Estimates for ideal, clean interfaces

Task: estimate the surrogate r²SCAN+rVV10 result for Pnma Ca2Si(001) on C2/c Nb2O5(100).
Answer: work of separation 1.3 J/m²

Q: What does surrogate r²SCAN+rVV10 give for RbSmSe2(0001) with a magnesium silicide (111) overlayer?
A: The work of separation is 0.24 J/m².

Task: estimate the surrogate r²SCAN+rVV10 result for V3B2(100) with a holmium(0001) overlayer.
Answer: work of separation 3.89 J/m²

Q: What does surrogate r²SCAN+rVV10 give for R-3c LaCuO3(10-14) on Fm-3m KH(110) (remark: this method failed a lab check: work of separation)?
A: The work of separation is 1.05 J/m².